B6O18Sr7Zr (space group R-3, #148), Nb(Zr) center by ML-HSE06 (remark: further charges may be stable) → transition level ε(1+/0) measured down from the CBM 2.77 eV
beta-zirconium nitride bromide, vanadium-for-Zr substitution by ML-DD-RSH-CAM (remark: further charges may be stable) → transition level ε(1+/0) measured down from the CBM 1.21 eV
Ni3O4S4Sb2 (space group P-1, #2), Cr(Sb) center by ML-r²SCAN with HSE06 band edges (remark: further charges may be stable) → transition level ε(1+/0) measured down from the CBM 1.71 eV
O6ScY3 (space group R-3, #148), C(O) center by ML-r²SCAN with HSE06 band edges (remark: further charges may be stable) → transition level ε(1+/0) measured down from the CBM 3.18 eV
antifluorite beryllium carbide, P(C) center by ML-r²SCAN with HSE06 band edges (remark: further charges may be stable) → transition level ε(1+/0) measured down from the CBM 0.00 eV
As2Ba (space group Pc, #7), Se(As) center by ML-HSE06 (remark: further charges may be stable) → transition level ε(1+/0) measured down from the CBM 0.27 eV
BeSe4Zn3 (space group I-42m, #121), vanadium-for-Be substitution by ML-HSE06 (remark: further charges may be stable) → transition level ε(1+/0) measured down from the CBM 1.54 eV
K4MgP14 (space group C2), Sr on K's site by ML-r²SCAN+rVV10 with HSE06 band edges (remark: further charges may be stable) → transition level ε(1+/0) measured down from the CBM 0.32 eV
Li2MgBr4 (space group Cmmm), Co on Li's site by ML-r²SCAN with HSE06 band edges (remark: further charges may be stable) → transition level ε(1+/0) measured down from the CBM 2.98 eV
BeMgSe2 (space group P-42_1m, #113), Si(Be) center by ML-DD-RSH-CAM (remark: further charges may be stable) → transition level ε(1+/0) measured down from the CBM 1.78 eV
triphosphorus pentanitride (P3N5) (space group Cmcm, #63), O(P) center by ML-r²SCAN with HSE06 band edges (remark: further charges may be stable) → transition level ε(1+/0) measured down from the CBM 3.63 eV
BaMgTe2 (space group Pnma, #62), V(Mg) center by ML-HSE06 (remark: further charges may be stable) → transition level ε(1+/0) measured down from the CBM 1.87 eV
gallium(III) sulfide (Ga2S3) (space group P6_1, #169), Ga(i) center by ML-r²SCAN with HSE06 band edges (remark: further charges may be stable) → transition level ε(1+/0) measured down from the CBM 0.92 eV
barium triselenide (BaSe3) (space group P-42_1m, #113), I(Se) center by ML-r²SCAN+rVV10 with HSE06 band edges (remark: further charges may be stable) → transition level ε(1+/0) measured down from the CBM 0.92 eV
InNa3Se6Tm2 (space group C2/m, #12), Sn(In) center by ML-DD-RSH-CAM (remark: further charges may be stable; 4f levels left out) → transition level ε(1+/0) measured down from the CBM 1.18 eV
ordered In0.75Al0.25As (space group P-43m, #215), As(In) center by ML-r²SCAN with HSE06 band edges (remark: further charges may be stable) → transition level ε(1+/0) measured down from the CBM 0.25 eV